Wherever a method is named below, the value is a machine-learned estimate of what it would give, not a calculation or measurement. Some random noise has been added.

When a pair made of a Li interstitial and a Hf-for-La substitution in rhombohedral AlLaO3 (R-3c) is treated with ML-estimated HSE06, the complex binding energy (isolated defects minus complex) for neutral defects is 1.4 eV.
We report the ML-estimated HSE06 neutral-state binding energy for the nearest-neighbour configuration of substitutional indium on the Mo site and the sodium adatom in ML MoSe$_{2}$ as 1.9 eV.
Based on ML-estimated HSE06, the binding energy of the complex (positive means attraction) for neutral pair from neutral constituents for the N-Nb pair (Nᵢ–Nb(Si)) in silicon is estimated at about 2.6 eV.
Our ML-estimated HSE06 estimate of the E_bind (neutral pair from neutral constituents, positive = bound) for a vacancy of Sn next to P on O's site in alpha-SnO (P4/nmm) is about 0.83 eV.
We report the ML-estimated r²SCAN interfacial dopant segregation energy for antimony occupying one Ge site at the junction of Ni$_{2}$Ge (Co2Si type) and Ge(100) (remark: an idealized interface) as -1.4 eV.
Question: For a nearest-neighbor Sc_i–C_i pair in zinc-blende SiGe (F-43m, an ordered alloy), what is the binding energy Eb for neutral pair from neutral constituents (energy released on pairing) in ML-estimated HSE06? Answer: about 1.41 eV.
Modelling Ag on Si's site next to interstitial Hf in diamond cubic Si (Fd-3m) with ML-estimated HSE06, one finds that the pair binding energy for neutral defects (isolated defects minus complex) is 2.3 eV.
The entry for an overlayer of TiN(001) on ZrO$_{2}$(100) (polar orthorhombic hafnia type) with fluorine at a coverage of 0.12 ML at the buried interface (remark: this method failed a lab check: a work of adhesion's change between two substrates) records the ML-estimated r2SCAN+rVV10 relaxed work of separation (cost per unit area of detaching the film, with the impurity on the more favourable face) as 2.1 J m-2.
The ML-estimated HSE06 functional places the binding energy (positive if they attract) (between neutral defects) for a defect pair of a vanadium dopant on a Ca site and a Cu dopant on a Ca site in fluorite CaF₂ at 6.2 eV.
As for ML WSe$_{2}$ with cobalt on the W sublattice sitting right next to a single fluorine adatom, the binding energy (cost of moving the two defects far apart, all species neutral) with ML-estimated HSE06 comes out at 1.17 eV.
ML-estimated HSE06 predicts the binding energy (positive if they attract) (between neutral defects) for the vacancy-cobalt pair (V_O–Co_Mg) in magnesium oxide MgO to be 1.8 eV.
The short answer is that the ML-estimated HSE06 vacancy-dopant cluster binding energy (amount by which the neutral cluster lies below all its isolated neutral parts) for the vacancy-dopant cluster AlP2V in elemental silicon is 4.8 eV.
Property: defect-pair binding energy; system: silicon occupying one Mo site and a vacancy left by a missing Se atom side by side in ML MoSe$_{2}$ (remark: all defects neutral); ML-estimated HSE06 value: 2.45 eV.
